# Neural-network predictions for possibly hypothetical materials (not first-principles results)

We ran an ML model of a learned potential on amorphous As13Se76S11 and found that its volumetric mass density is 3.91 g/cm^3.